Predictions of a model fitted to DFT for materials that may not exist.

crystal  space group  method  predicted band-gap energy [eV]
CuMg4O5  #58  ML-hybrid DFT (HSE06)  3.37
Mn3Te4  #65  ML-hybrid DFT (HSE06)  0.00
S17H10BrNO4  P21  ML-hybrid DFT (HSE06)  3.37
MnAlAs2  #156  ML-hybrid DFT (HSE06)  0.00
AuInS2  #194  ML-hybrid DFT (HSE06)  1.73
GeCa5O2(OH)6Cl4  #1  ML-GW (G0W0 from HSE06)  8.15
CsKRb2IrO4  C2/c  ML-hybrid DFT (HSE06)  2.41
melilite-type Ca2MgGe2O7  -  ML-hybrid DFT (HSE06)  5.42
Na3ZnH5  #140  ML-hybrid DFT (HSE06)  4.57
NaZnP  #216  ML-HSEsol  1.62
calcium thiogallate  #81  ML-hybrid DFT (HSE06)  3.93
NaTi8Bi11O33  #186  ML-hybrid DFT (HSE06)  3.65
K5V3O10  #1  ML-hybrid DFT (HSE06)  4.79
MgTiGe5N8  #19  ML-HSE06+D3  2.24
SrNaAsO4  #4  ML-hybrid DFT (HSE06)  5.76
TlRhGeSeS3  #148  ML-hybrid DFT (HSE06)  1.68
calcium magnesium oxide  #12  ML-GW (G0W0 from r2SCAN)  6.95
K6Pa2Te3Pb4Se9  Cm  ML-hybrid DFT (HSE06)  1.94
Ba3TiGeO7  #107  ML-hybrid DFT (HSE06)  3.24
BaAsSbSe3  #11  ML-hybrid DFT (HSE06)  0.95
AgPtF6  #15  ML-hybrid DFT (HSE06)  1.45
Rb7Ba7Np7AgAsS30  #157  ML-DD-RSH-CAM with spin-orbit coupling  1.94
InO(OH)  Pnma  ML-QSGW  5.85
Ni6GaBi  C2  ML-hybrid DFT (HSE06)  0.00